ML-r2SCAN+rVV10 gives a film of Pd(001) on MoB2(10−14) (remark: this method failed a lab check) a work of interfacial separation per unit area of 4.07 J/m2. ML-r2SCAN+rVV10 gives a film of Au(001) on YTaO4(−111) (remark: this method failed a lab check) a work of interfacial separation per unit area of 0.65 J/m2. ML-r2SCAN+rVV10 predicts that a film of Ag(111) on InTaO4(−111) (remark: this method failed a lab check) has a work of interfacial separation per unit area of 0.85 J/m2. ML-r2SCAN+rVV10 predicts that Na(110) on MoN(10−10) (δ-MoN structure) (remark: this method failed a lab check) has a work of interfacial separation per unit area of 1.27 J/m2.